Surrogate-model predictions

ML-estimated r2SCAN+rVV10 gives the barium(110)/TaN-terminated ditantalum nitride (−12−11) interface (remark: this method has passed no lab check, and failed one on pairs that react) a work of separation of 1.7 J/m².

ML-estimated r2SCAN+rVV10 predicts that a LiZn(100)/CuAl(11-2) junction has a work of separation of 2.1 J/m².

ML-estimated r2SCAN+rVV10 gives a titanium digermanide (001)/aluminum diboride (0001) junction a work of separation of 2.9 J/m².

ML-estimated r2SCAN+rVV10 gives a Hf5Si3(10-11)/ditantalum boride (101) junction a work of separation of 4.5 J/m².

ML-estimated r2SCAN+rVV10 predicts that a Ti9Se2(010)/Cr3C(001) junction has a work of separation of 3.7 J/m².

ML-estimated r2SCAN+rVV10 gives the gold(001)/Hf-terminated strontium hafnate (010) interface (remark: this method failed a lab check: a work of adhesion's change between two substrates) a work of separation of 1.1 J/m².

ML-estimated r2SCAN+rVV10 gives a diplatinum silicide (112)/cubic lanthanum oxide (110) junction (remark: this method failed a lab check: work of separation) a work of separation of 1.5 J/m².

ML-estimated r2SCAN+rVV10 gives Ca(111) on AlN(11−20) (wurtzite structure) (remark: this method failed its lab check) a work of separation of 1.9 J/m².

ML-estimated r2SCAN+rVV10 predicts that the bismuth(0001)/tantalum pentoxide (111) interface (remark: this method failed a lab check: a work of adhesion's change between two substrates) has a work of separation of 0.3 J/m².

ML-estimated r2SCAN+rVV10 gives a ScPt(110)/SrPd2(111) junction a work of separation of 2.2 J/m².

ML-estimated r2SCAN+rVV10 gives a V2GaC(0001)/rubidium bromide (100) junction (remark: this method failed a lab check: work of separation) a work of separation of 0.5 J/m².

ML-estimated r2SCAN+rVV10 predicts that a dihafnium sulfide (0001)/CoPt(101) junction has a work of separation of 4.6 J/m².

ML-estimated r2SCAN+rVV10 predicts that a silver(110)/lead zirconate (001) junction (remark: this method failed a lab check: work of separation) has a work of separation of 0.9 J/m².

ML-estimated r2SCAN+rVV10 predicts that a Ru5Si3(110)/calcium(110) junction has a work of separation of 3 J/m².

ML-estimated r2SCAN+rVV10 gives a Ni5Ge3(100)/cubic carbon(110) junction (remark: this method failed a lab check: work of separation) a work of separation of 3.8 J/m².

ML-estimated r2SCAN+rVV10 gives a praseodymium hexaboride (111)/rhenium(0001) junction a work of separation of 3.4 J/m².

ML-estimated r2SCAN+rVV10 predicts that a technetium(10-11)/monoclinic molybdenum dioxide (10-1) junction has a work of separation of 3.3 J/m².

ML-estimated r2SCAN+rVV10 predicts that a sodium(110)/zinc orthostannate (010) [spinel (110)] junction (remark: this method failed a lab check: work of separation) has a work of separation of 2.3 J/m².

ML-estimated r2SCAN+rVV10 gives Ba(110) on YF3(001) (β-YF3 structure) (remark: this method failed a lab check: a work of adhesion's change between two substrates) a work of separation of 0.8 J/m².

ML-estimated r2SCAN+rVV10 gives the Al3Sc(111)/tin monoxide (001) interface (remark: this method failed a lab check: a work of adhesion's change between two substrates) a work of separation of 0.7 J/m².

ML-estimated r2SCAN+rVV10 predicts that a bismuth stannate (110)/calcium titanate (100) junction has a work of separation of 0.9 J/m².

ML-estimated r2SCAN+rVV10 predicts that a Zr2Se(010)/neodymium(0001) junction has a work of separation of 2.3 J/m².

ML-estimated r2SCAN+rVV10 gives a TiGa3(001)/magnesium germanide (110) junction (remark: this method failed a lab check: work of separation) a work of separation of 1.7 J/m².

ML-estimated r2SCAN+rVV10 predicts that a ruthenium(10-11)/Ba3GeO(010) junction (remark: this method failed a lab check: work of separation) has a work of separation of 1.4 J/m².

ML-estimated r2SCAN+rVV10 predicts that Pm-3m NiAl(110) on P-4m2 InGaAs2(100) [zincblende (110)] (remark: this method failed a lab check: work of separation) has a work of separation of 1.6 J/m².

ML-estimated r2SCAN+rVV10 gives Fm-3m NdSe(100) on P63/mmc Ti(10-11) a work of separation of 2.1 J/m².

ML-estimated r2SCAN+rVV10 gives a ZrRu(100)/Gd2BiO2(001) junction a work of separation of 3.2 J/m².

ML-estimated r2SCAN+rVV10 predicts that the molybdenum(110)/layered boron nitride-structured boron nitride (0001) interface (remark: this method failed its lab check) has a work of separation of 1 J/m².

ML-estimated r2SCAN+rVV10 predicts that a potassium aurate (011)/zirconium silicate (100) junction has a work of separation of 0.7 J/m².

ML-estimated r2SCAN+rVV10 gives a NdGa2(0001)/ZrNi3(10-10) junction a work of separation of 3.5 J/m².

ML-estimated r2SCAN+rVV10 gives a t-ZrO2(001)/silicon disulfide (010) junction a work of separation of 0.2 J/m².

ML-estimated r2SCAN+rVV10 predicts that a hexagonal cobalt(0001)/iridium oxide (110) junction has a work of separation of 2.7 J/m².